| formula | space group | functional | colour CIELAB (L*) |
|---|---|---|---|
| Hf2Ir9Zn | C2/m, No. 12 | ML-r²SCAN | 82.4 |